formula	space group	case	theory	remark	result
anti-Ruddlesden-Popper Ca4P2O	-	-	ML-r2SCAN+rVV10, averaged at 300 K	-	mean hole mass 0.81 mₑ
Y3NO3	Pnma, orthorhombic	-	ML-DFT-r2SCAN	-	hole mass 1.53 m_e
AuAl2 (111)–TiS3 monolayer interface	-	-	ML-r2SCAN+rVV10	-	unrelaxed work of separation 1.66 J/m²
IrGe4	P3121	-	ML-DFT-r2SCAN	-	estimated band gap 0.00 eV
HfNi2Ga/Si (110) stack, with H segregation	-	-	ML-r2SCAN with HSE06 band edges	this method failed a lab check	electron barrier 0.42 eV
Sc15Ti6Sn6Ge7	Pm-3m, cubic	-	ML-DFT-r2SCAN	-	plasma frequency 1.51 eV
Hf2V2O	C2/m	(100) surface	ML-DFT-r2SCAN	-	work function 3.75 eV
CuSbS2 (100) [Pnma]/YScO3 (110) [Pnma] junction	-	-	ML-r2SCAN+rVV10	this method failed a lab check	work of separation 1.00 J/m²